Machine-learning estimates, not calculations

* 3C-SiC, vacancy-assisted diffusion of substitutional I on C sites, -1 charge state: ML-HSE06 migration barrier 4.83 eV
* rutile TiO2, H_{i} migration, -1 charge state: ML-predicted r2SCAN migration barrier 0.87 eV
* α-Al2O3 [R-3c], B on Al's site next to a vacancy of Al: ML-estimated HSE06 pair binding energy (B_{Al}× + V_{Al}′′′ -> (B_{Al}–V_{Al})′′′, energy cost of separating the pair) 0.51 eV
* monoclinic HfO2, Sn incorporated on the Hf sublattice adjacent to N incorporated on the O sublattice: ML-HSE06 pair binding energy (neutral defects, energy cost of separating the pair) 0.31 eV